Surrogate-model predictions

| compound | symmetry | case | functional | remark | result |
|---|---|---|---|---|---|
| monoclinic HfO2 | P21/c | Ba on Hf's site next to interstitial C | surrogate hybrid DFT (HSE06) | shallow levels aren't counted | transition level ε(3-/2-) measured from the VBM 4.2 eV |
| m-zirconia | - | chlorine–potassium defect pair (Cl_O–Kᵢ) | ML-hybrid DFT (HSE06) | shallow levels aren't counted | transition level ε(0/1+) measured from the VBM 4.76 eV |
| diamond-cubic silicon | Fd3̄m, #227 | diffusion of silicon-site rhenium via silicon vacancies, charge state +2 | ML-predicted DFT (r2SCAN) | - | migration barrier 1.94 eV |
| alpha-quartz SiO2 | P3221 | Sc on Si's site next to interstitial H | ML-estimated hybrid DFT (HSE06) | - | complex binding energy (neutral pair from neutral constituents, > 0 is attractive) 6.08 eV |